Machine-learning estimates, not calculations

{"formula": "cubic NiMnSb (110) deposited on hexagonal indium nitride (112̄0)", "xc": "ML-r2SCAN+rVV10", "remark": "this method failed a lab check: work of separation", "work of interfacial separation [J m⁻²]": 1.76}
{"formula": "Fm-3m Rb2O(100) on P3121 GaPO4(10-12)", "xc": "ML-r2SCAN+rVV10", "work of interfacial separation [J m⁻²]": 1.04}